ML estimates for known or invented materials (not simulated directly):

Crystal; Symmetry; Method; Static dielectric constant κ
LiGaS2; I-42d; ML-r2SCAN and r2SCAN+rVV10; 7.4